compound, space group, theory, hydrostatic bulk modulus [GPa]
ZrNbS2Ge4, P4mm, ML-r2SCAN, 110